Estimated by a model fitted to DFT

Be on Ga's site next to interstitial N in wurtzite GaN (P63mc) was studied in ML-predicted HSE06, where its pairing energy (positive means attraction) for neutral defects equals 3.18 eV.
Within ML-estimated HSE06, an As-for-O substitution complexed with a Ta-for-Hf substitution in baddeleyite-type hafnium(IV) oxide is found to have a pairing energy (positive means attraction) for As_O[−1] + Ta_Hf[+1] -> (As_O-Ta_Hf)[0] of 0.75 eV.
Within surrogate HSE06, an As-for-Si substitution complexed with a Fe-for-Si substitution in low quartz (silicon(IV) oxide) is found to have a pairing energy (positive means attraction) for As_Si[+1] + Fe_Si[0] -> (As_Si-Fe_Si)[+1] of 0.24 eV.
Within surrogate HSE06, Ti on Al's site next to interstitial Cu in alpha-Al2O3 (R-3c) is found to have a pairing energy (positive means attraction) for n-type limit, E_F = E_c of 0.59 eV.
Within ML-HSE06, S on Si's site next to interstitial Na in diamond cubic Si (Fd-3m) is found to have a pairing energy (positive means attraction) for neutral defects of 0.78 eV.
A F-for-O substitution complexed with an interstitial Mn atom in beta-gallium sesquioxide (C2/m) was studied in ML-predicted HSE06, where its pairing energy (positive means attraction) for F_O[+1] + Mn_i[+2] -> (F_O-Mn_i)[+3] equals -0.84 eV.
Within ML-predicted HSE06, a F-for-Si substitution complexed with a P-for-Si substitution in 4H-carborundum (P63mc) is found to have a pairing energy (positive means attraction) for F_Si[−1] + P_Si[+1] -> (F_Si-P_Si)[0] of 1.24 eV.
Within estimated HSE06, Be on Al's site next to Cd on Al's site in wurtzite AlN (P63mc) is found to have a pairing energy (positive means attraction) for Be_Al[−1] + Cd_Al[−1] -> (Be_Al-Cd_Al)[−2] of -0.45 eV.